Machine-learned estimates follow: all values approximate what the named method would give, and none is a calculation or measurement. Some random noise has been added.

Q: What is the ML-predicted HSE06 binding energy (energy released when two neutral defects form a neutral pair) for Pd occupying one Ti site and substitutional F on the O site in adjacent positions in the SrTiO3 (I4/mcm) lattice? A: 3.61 eV.
The ML-predicted HSE06 data give the association energy (energy released on pairing, with all species neutral) for Mg occupying one C site paired with an extra Pt atom between lattice sites at nearest-neighbour distance in diamond as 10.4 eV.
Evaluating the relaxed film-substrate work of separation for a layer of Tl(0001) on a substrate of ZrC(001) (rock salt structure) with 7.4e14 O atoms per square centimetre sandwiched between them (remark: this method has passed no lab check, and failed one on pairs that react) with ML-predicted r2SCAN+rVV10 gives 0.84 J/m².
Note on the Cr interstitial at the interface of Ge(001) with an overlayer of ErGa3 (relaxed from COD 1525486) (remark: an idealized interface): segregation energy per atom (most stable interface position minus a position inside the semiconductor) with ML-predicted r2SCAN is -2.35 eV.
